Surrogate-model predictions

Compound & Functional & Remark & Result \\
\hline
hexagonal zinc(10$\bar{1}$0) on a monoclinic arsenic telluride (100) substrate & estimated r2SCAN+rVV10 & this method failed a lab check: work of separation & work of separation (WoS) 0.4 J/m2 \\
rhombohedral CaMgC$_{2}$O$_{6}$(10$\bar{1}$4) on a tetragonal CuBSe$_{2}$(110) substrate & estimated r2SCAN+rVV10 & - & work of separation (WoS) 0.4 J/m2 \\
monoclinic Pt$_{5}$Se$_{4}$(001) on a cubic FeCo(110) substrate & estimated r2SCAN+rVV10 & - & work of separation (WoS) 2.4 J/m2 \\
rhombohedral PtCoO$_{2}$(0001) on a hexagonal niobium nitride (10$\bar{1}$1) substrate & estimated r2SCAN+rVV10 & - & work of separation (WoS) 5.6 J/m2 \\
cubic ScNi$_{2}$(100) on an orthorhombic dicesium trisulfide (010) substrate & estimated r2SCAN+rVV10 & this method failed a lab check: work of separation & work of separation (WoS) 1.7 J/m2 \\
silver(001)/corundum-type gallium oxide (11$\bar{2}$0) & estimated r2SCAN+rVV10 & this method failed a lab check: a work of adhesion's change between two substrates & interfacial cleavage energy 1.1 J/m2 \\
hexagonal molybdenum monocarbide (11$\bar{2}$0) on a hexagonal zirconium monotelluride (10$\bar{1}$0) substrate & estimated r2SCAN+rVV10 & - & work of separation (WoS) 1.3 J/m2 \\
cubic platinum(110) on a cubic silver oxide (110) substrate & estimated r2SCAN+rVV10 & this method failed a lab check: work of separation & work of separation (WoS) 2.7 J/m2 \\
Fm-3m Pd(110) on I-42d CuGaS2(101) & estimated r2SCAN+rVV10 & this method failed a lab check: work of separation & work of separation (WoS) 2.2 J/m2 \\
Pmn21 Ag3PSe4(010) on P-3m1 La2O2S(0001) & estimated r2SCAN+rVV10 & - & work of separation (WoS) 0.6 J/m2 \\
Pm-3m NbIr3(110) on P21/m In6S7(100) & estimated r2SCAN+rVV10 & this method failed a lab check: work of separation & work of separation (WoS) 2.9 J/m2 \\
P63/mmc Co(0001) on I4/mmm TiAl3(001) & estimated r2SCAN+rVV10 & - & work of separation (WoS) 4.2 J/m2 \\